Estimated by a model fitted to DFT

Formula, Space group, System, Functional, Remark, Result
h-BN, P63/mmc, O on N's site next to interstitial Cu, ML-estimated HSE06, shallow levels aren't counted, charge-state transition level (2+/+) referenced to the VBM 1.97 eV
wurtzite GaN, P63mc, Mg on Ga's site next to Sr on Ga's site, surrogate HSE06, shallow levels aren't counted, charge-state transition level (+/0) referenced to the VBM 0.12 eV
baddeleyite-type hafnia, -, P_O-W_Hf, ML-estimated HSE06, shallow levels aren't counted, charge-state transition level (5+/+) referenced to the VBM 1.82 eV
GaAs (gallium arsenide), -, Be_Ga-Mn_Ga, ML-predicted HSE06, shallow levels aren't counted, charge-state transition level (-/2-) referenced to the VBM 0.63 eV